Machine-learning estimates, not calculations

According to ML-estimated HSE, the vanadium interstitial next to a B antisite on the N site in boron nitride (BN) [F-43m, no. 216] has a pair binding energy (isolated defects minus complex) for neutral defects of 5.82 eV.

At the ML-estimated HSE06 level, an Al atom occupying a Si site next to an Al atom occupying a Si site in 4H-SiC (remark: shallow levels aren't counted) shows a -1/-2 thermodynamic level (from VBM) of 0.83 eV.